Approximate values: calculated results with some random noise added.

Approximate r2SCAN solute–vacancy pair binding energy (negative = repulsive) for Nb-vacancy-assisted migration of Nb-site Au in Nb (Im3̄m, bcc): about 0.3 eV.
For the H–Cd complex (Hᵢ–Cd_Ga) in wurtzite GaN, we find the approximate HSE06 association energy (neutral pair from neutral constituents, energy released on pairing) to be 3.94 eV.
For zinc in aluminum at 850 K, the segregation energy at the most favorable site expected from approximate r2SCAN is -0.1 eV.
For Cd(0001) on SrO-ended SrTiO3(001) (cubic perovskite structure) (remark: this method failed a lab check: a work of adhesion's change between two substrates), the work of interfacial separation per unit area expected from approximate r2SCAN+rVV10 is 0.44 J m-2.
For a system consisting of the YSi₂(101̄1) (P6/mmm)/Ge₂Sb₂Te₅(0001) (P3̄m1) interface (remark: this method failed a lab check: a barrier's change between two metals on one substrate), the approximate r2SCAN+rVV10 with HSE06 band edges p-type barrier height is about 0.44 eV.
